Rough figures, taken from calculations and perturbed at random.

Note on the junction between β-Al0.5In0.25Ga1.25O3 and β-Al1.25In0.25Ga0.5O3 on a (010) β-Ga2O3 substrate: conduction band lineup (β-Al1.25In0.25Ga0.5O3 measured from β-Al0.5In0.25Ga1.25O3) with approximate dielectric-dependent hybrid with spin–orbit coupling is 0.39 eV.
For vacancy-mediated Ag diffusion on the Ta sublattice in bcc Ta, we find the approximate r2SCAN diffusivity activation energy E_A to be 3.76 eV.
As for the La vacancy adjacent to the H interstitial in hexagonal La2O3 (P-3m1), the binding energy (E_F at the CBM, positive means attraction) with approximate HSE06 comes out at -0.16 eV.
Approximate r2SCAN predicts the ΔG_seg at grain boundaries for copper in gold at 400 K to be -0.13 eV.
We report the approximate r2SCAN energy of segregation to the interface from within Si0.5Ge0.5 for Cl in an interfacial interstitial site of the Si0.5Ge0.5/Ge(001) heterostructure (0.78×10¹⁴/cm²) (remark: the alloy is an ordered stand-in) as 0.16 eV.
The approximate HSE06 number for the binding energy (neutral pair from neutral constituents, positive means attraction) of a substitutional La impurity at the Al site adjacent to a substitutional Y impurity at the Al site in α-Al2O3 (R-3c) is about 0.13 eV.
For the metastable transition level ε(-/2-) measured down from the CBM of a substitutional Ti impurity at the Hf site adjacent to the H interstitial in orthorhombic HfO2 (Pca21), approximate HSE06 yields 2.56 eV.
Turning to the junction between Zn0.875Mg0.125Se0.9375Te0.0625 and GaAs0.75P0.125Sb0.125 on a (110) Ge substrate (remark: this method failed a lab check: barrier for electrons), the approximate HSE06 with spin–orbit coupling conduction band lineup (GaAs0.75P0.125Sb0.125 measured from Zn0.875Mg0.125Se0.9375Te0.0625) amounts to about 0.1 eV.
The table lists the approximate r²SCAN (VASP, relaxed) energy of segregation from the bulk for the Se-doped a-Ti0.50Si0.50/Si contact (sample 10, dopant on Si site 3 in the film, coordination 4 Ti + 1 Si) as about -2.42 eV.
